Estimated by a model fitted to DFT

Calculations on Al(001) on ZnF2(110) (rutile structure) with ML-r2SCAN+rVV10 (remark: this method failed a lab check: a work of adhesion's change between two substrates) yield a work of separation (WoS) of 0.64 J/m².
With ML-r2SCAN+rVV10, we obtain for a Pm-3m HoHg(110)/C2/c MgGeO3(110) stack (remark: this method failed a lab check: work of separation) a work of interfacial separation of 1.75 J/m².
With ML-r2SCAN+rVV10, we obtain for C2/m TaSb2(10-1) on Fdd2 Ba3P4(010) (remark: this method failed a lab check: work of separation) a work of interfacial separation of 0.88 J/m².
Calculations on the interface between Ce(001) and Ca-terminated CaSnO3(010) with ML-r2SCAN+rVV10 (remark: this method failed a lab check: a work of adhesion's change between two substrates) yield a work of separation (WoS) of 1.65 J/m².
With ML-r2SCAN+rVV10, we obtain for the interface between Al(111) and MoO3(100) (remark: this method failed a lab check: a work of adhesion's change between two substrates) a work of separation (WoS) of 2.31 J/m².
Calculations on a Pnma PdGe(111)/Fm-3m Rh(100) stack with ML-r2SCAN+rVV10 yield a work of interfacial separation of 4.09 J/m².
With ML-r2SCAN+rVV10, we obtain for a Fm-3m Ag(111)/P2/c InNbO4(110) stack (remark: this method failed a lab check: work of separation) a work of interfacial separation of 0.96 J/m².
With ML-r2SCAN+rVV10, we obtain for a F-43m CdSe(111)A/P63mc CdS(0001)B stack a work of interfacial separation of 1.3 J/m².
Calculations on an I-43m Pd16S7(110)/Pnma TiB(001) stack with ML-r2SCAN+rVV10 yield a work of interfacial separation of 3.86 J/m².
Calculations on a Fm-3m YP(100)/Cmc21 Ca3Ti2O7(100) stack with ML-r2SCAN+rVV10 (remark: this method failed a lab check: work of separation) yield a work of interfacial separation of 1.8 J/m².
Calculations on an Ibam Ba2ZnBi2(110)/P-3m1 MgAl2C2(0001) stack with ML-r2SCAN+rVV10 yield a work of interfacial separation of 0.56 J/m².
Calculations on a R-3m As(0001)/P21/c BaO2H2(001) stack with ML-r2SCAN+rVV10 (remark: this method failed a lab check: work of separation) yield a work of interfacial separation of 0.33 J/m².
Calculations on Pnma PtGe(001) on F-43m GaP(100) with ML-r2SCAN+rVV10 (remark: this method failed a lab check: work of separation) yield a work of interfacial separation of 1.5 J/m².
With ML-r2SCAN+rVV10, we obtain for a P-3m1 BaMg2Sb2(0001)/R-3m YOF(0001) stack a work of interfacial separation of 0.42 J/m².
With ML-r2SCAN+rVV10, we obtain for an I4/mmm SnF4(001)/I4/mmm Ba3In2O6(001) stack a work of interfacial separation of 0.34 J/m².
Calculations on a P63/mmc Er(0001)/P6/mmm HfB2(10-11) stack with ML-r2SCAN+rVV10 yield a work of interfacial separation of 3.33 J/m².
Calculations on an I41/amd YSi2(001)/Fm-3m LiBr(100) stack with ML-r2SCAN+rVV10 (remark: this method failed a lab check: work of separation) yield a work of interfacial separation of 0.39 J/m².
Calculations on the interface between Sr(001) and Li2O(110) with ML-r2SCAN+rVV10 (remark: this method failed a lab check: a work of adhesion's change between two substrates) yield a work of separation (WoS) of 0.67 J/m².
With ML-r2SCAN+rVV10, we obtain for a P42/mnm MnO2(101)/Pnma BaI2(001) stack a work of interfacial separation of 0.59 J/m².
Calculations on a P-6m2 MoC(10-10)/P63/mmc InGaO3(11-20) stack with ML-r2SCAN+rVV10 (remark: this method failed a lab check: work of separation) yield a work of interfacial separation of 1.82 J/m².
Calculations on a Pm-3m ThTe(111)/Pm-3m TmIn3(100) stack with ML-r2SCAN+rVV10 yield a work of interfacial separation of 1.96 J/m².
With ML-r2SCAN+rVV10, we obtain for the interface between Sc(0001) and B-terminated Mo2B(001) (remark: this method has passed no lab check, and failed one on pairs that react) a work of separation (WoS) of 4.2 J/m².
Calculations on Pnnm RuAs2(101) on Pm-3m Na3OCl(100) with ML-r2SCAN+rVV10 yield a work of interfacial separation of 1.34 J/m².
Calculations on a P-6m2 WN(0001)/P63/mmc C(0001) stack with ML-r2SCAN+rVV10 yield a work of interfacial separation of 1.01 J/m².